Learned estimates of DFT results for possibly hypothetical materials (not simulated directly)

When FrPdTe [No. 12] is calculated with ML-r2SCAN, the average linear thermal expansivity at T = 300 K is 23 ppm/°C.

When TiV$_2$Co$_3$Ni$_6$ [No. 127] is calculated with ML-r2SCAN, the average linear thermal expansivity at T = 300 K is 10 ppm/°C.